Estimated by a model fitted to DFT

At the estimated r²SCAN+rVV10 level, the tetragonal ZnSnAs2(110)/cubic Rb2PtCl6(100) interface shows a work of separation W$_{sep}$ of 0.22 J/m^2.
At the estimated r²SCAN+rVV10 level, a film of rhombohedral B$_{13}$C$_2$(01-12) on rhombohedral CaPtF$_6$(11-20) (remark: this method failed a lab check: work of separation) shows a work of separation W$_{sep}$ of 2.29 J/m^2.
At the estimated r²SCAN+rVV10 level, Pm-3m Ni3Si(110) on P42/mnm MoO2(100) shows a work of separation W$_{sep}$ of 2.12 J/m^2.
According to estimated r²SCAN+rVV10, a film of tetragonal CdGeAs$_2$(110) on monazite-type LaVO$_4$(010) has a work of separation W$_{sep}$ of 0.66 J/m^2.
At the estimated r²SCAN+rVV10 level, a film of orthorhombic Cr$_3$C$_2$(001) on cubic LiI(110) (remark: this method failed a lab check: work of separation) shows a work of separation W$_{sep}$ of 0.79 J/m^2.
According to estimated r²SCAN+rVV10, TiAl(101) on top of TeO$_2$(101) (paratellurite type) (remark: this method failed a lab check: a work of adhesion's change between two substrates) has a work of separation W$_{sep}$ of 3.26 J/m^2.
According to estimated r²SCAN+rVV10, Fe(110) on TaN-ended Ta2N(−12−11) (ε-Fe2N structure) (remark: this method has passed no lab check, and failed one on pairs that react) has a work of separation W$_{sep}$ of 4.18 J/m^2.
At the estimated r²SCAN+rVV10 level, a film of L12 CuAu$_3$(100) on cubic BaMoO$_3$(111) shows a work of separation W$_{sep}$ of 2.67 J/m^2.
According to estimated r²SCAN+rVV10, a film of monoclinic Ni$_3$Sn$_4$(100) on tetragonal TiGa$_3$(001) has a work of separation W$_{sep}$ of 2.79 J/m^2.
At the estimated r²SCAN+rVV10 level, a film of hexagonal PtSn(10-11) on trigonal SrZn$_2$P$_2$(10-11) (remark: this method failed a lab check: work of separation) shows a work of separation W$_{sep}$ of 1.55 J/m^2.
According to estimated r²SCAN+rVV10, a film of rhombohedral PdCoO$_2$(01-12) on cubic AcH$_2$(110) has a work of separation W$_{sep}$ of 2.26 J/m^2.
At the estimated r²SCAN+rVV10 level, a film of AlB2-type YSi$_2$(10-10) on hexagonal Ti(10-11) shows a work of separation W$_{sep}$ of 3.98 J/m^2.
According to estimated r²SCAN+rVV10, a film of tetragonal BaWO$_4$(001) on perovskite PrScO$_3$(001) has a work of separation W$_{sep}$ of 1.14 J/m^2.
According to estimated r²SCAN+rVV10, Fm-3m NaCl(110) on Fm-3m NaI(110) has a work of separation W$_{sep}$ of 0.27 J/m^2.
According to estimated r²SCAN+rVV10, Cr(110) on ThO2(111) (fluorite structure) (remark: this method failed a lab check: a work of adhesion's change between two substrates) has a work of separation W$_{sep}$ of 1.75 J/m^2.
At the estimated r²SCAN+rVV10 level, a film of bcc V(110) on orthorhombic TiGe$_2$(010) shows a work of separation W$_{sep}$ of 3.82 J/m^2.
At the estimated r²SCAN+rVV10 level, Ti(0001) on CoSi(110) (FeSi structure) (remark: this method has passed no lab check, and failed one on pairs that react) shows a work of separation W$_{sep}$ of 4.25 J/m^2.
According to estimated r²SCAN+rVV10, a film of ZrSi2-type HfGe$_2$(010) on NaCl-type NaH(100) (remark: this method failed a lab check: work of separation) has a work of separation W$_{sep}$ of 0.86 J/m^2.
At the estimated r²SCAN+rVV10 level, a film of bcc Cs(110) on cubic LaNi$_2$(100) shows a work of separation W$_{sep}$ of 0.66 J/m^2.
According to estimated r²SCAN+rVV10, a film of hexagonal TaSi$_2$(10-10) on hcp Os(0001) has a work of separation W$_{sep}$ of 4.3 J/m^2.
At the estimated r²SCAN+rVV10 level, Pt(001) on top of TaN(110) (rock salt structure) (remark: this method has passed no lab check, and failed one on pairs that react) shows a work of separation W$_{sep}$ of 4.5 J/m^2.
At the estimated r²SCAN+rVV10 level, a film of rock-salt GdSb(100) on hexagonal HfB$_2$(0001) shows a work of separation W$_{sep}$ of 2.93 J/m^2.
According to estimated r²SCAN+rVV10, TiN(001) on top of HfSiO$_4$(100) (zircon type) (remark: this method failed a lab check: a work of adhesion's change between two substrates) has a work of separation W$_{sep}$ of 0.77 J/m^2.
At the estimated r²SCAN+rVV10 level, Pm-3m TbHg(110) on R3m Sb2TeSe2(0001) (remark: this method failed a lab check: work of separation) shows a work of separation W$_{sep}$ of 1.56 J/m^2.
According to estimated r²SCAN+rVV10, a film of cubic YSe(100) on PbFCl-type NdSF(001) (remark: this method failed a lab check: work of separation) has a work of separation W$_{sep}$ of 1.47 J/m^2.
According to estimated r²SCAN+rVV10, Cr(110) on top of VSi$_2$(11−21) (C40 type) (remark: this method has passed no lab check, and failed one on pairs that react) has a work of separation W$_{sep}$ of 4.19 J/m^2.
According to estimated r²SCAN+rVV10, Be(0001) on AlF3(10−10) (rhombohedral trifluoride structure) (remark: this method failed a lab check: a work of adhesion's change between two substrates) has a work of separation W$_{sep}$ of 0.47 J/m^2.
At the estimated r²SCAN+rVV10 level, a film of monoclinic ZrSe$_3$(001) on cubic KCl(110) shows a work of separation W$_{sep}$ of 0.23 J/m^2.
At the estimated r²SCAN+rVV10 level, a film of orthorhombic SrSn(010) on fcc Au(111) shows a work of separation W$_{sep}$ of 1.55 J/m^2.
According to estimated r²SCAN+rVV10, a film of tetragonal TiAl$_3$(101) on hexagonal Zr(0001) has a work of separation W$_{sep}$ of 3.33 J/m^2.
According to estimated r²SCAN+rVV10, a film of bcc Mo(110) on tetragonal Ga$_2$Te$_5$(101) (remark: this method failed a lab check: work of separation) has a work of separation W$_{sep}$ of 2.73 J/m^2.
At the estimated r²SCAN+rVV10 level, a film of NaCl-type LaBi(100) on trigonal ZrTe$_2$(0001) shows a work of separation W$_{sep}$ of 0.61 J/m^2.